# Machine-learning estimates for possibly hypothetical materials (not first-principles results)

According to ML-r2SCAN+rVV10, TiC (110) covered by Sn (100) (remark: this method failed a lab check) has a work of separation of 2.60 J/m².
At the ML-r2SCAN+rVV10 level, PdSi (111) covered by Nb (110) (remark: this method failed a lab check) shows a work of separation of 3.90 J/m².
At the ML-r2SCAN+rVV10 level, TiN (001) covered by Ag (111) (remark: this method failed a lab check) shows a work of separation of 1.39 J/m².
According to ML-r2SCAN+rVV10, YSi (010) covered by Ir (111) (remark: this method failed a lab check) has a work of separation of 3.58 J/m².
According to ML-r2SCAN+rVV10, Nb-terminated NbB2 (0001) covered by Ce (001) (remark: this method failed a lab check) has a work of separation of 3.43 J/m².
According to ML-r2SCAN+rVV10, PtSi (111) covered by Pd (001) (remark: this method failed a lab check) has a work of separation of 3.77 J/m².
According to ML-r2SCAN+rVV10, MoB (112) covered by Pb (111) (remark: this method failed a lab check) has a work of separation of 1.68 J/m².
According to ML-r2SCAN+rVV10, Pb-terminated PbTiO3 (100) covered by Mo (110) (remark: this method failed a lab check) has a work of separation of 1.28 J/m².
At the ML-r2SCAN+rVV10 level, C49-structured TiSi2 (111) covered by Sn (100) (remark: this method failed a lab check) shows a work of separation of 1.22 J/m².
According to ML-r2SCAN+rVV10, ZnWO4 (010) covered by Ag (111) (remark: this method failed a lab check) has a work of separation of 0.65 J/m².
According to ML-r2SCAN+rVV10, ZnGa2O4 (001) covered by Au (001) (remark: this method failed a lab check) has a work of separation of 0.99 J/m².
According to ML-r2SCAN+rVV10, Ta2C (0001) covered by CuPd (110) (remark: this method failed a lab check) has a work of separation of 4.92 J/m².
At the ML-r2SCAN+rVV10 level, ScB2 (10−11) covered by Pt (001) (remark: this method failed a lab check) shows a work of separation of 4.78 J/m².
According to ML-r2SCAN+rVV10, BaF2 (111) covered by Nb (110) (remark: this method failed a lab check) has a work of separation of 0.66 J/m².
According to ML-r2SCAN+rVV10, Sr-terminated SrZrO3 (101) covered by Ga (010) (remark: this method failed a lab check) has a work of separation of 1.11 J/m².
At the ML-r2SCAN+rVV10 level, baddeleyite-structured ZrO2 (111) covered by W (110) (remark: this method failed a lab check) shows a work of separation of 1.85 J/m².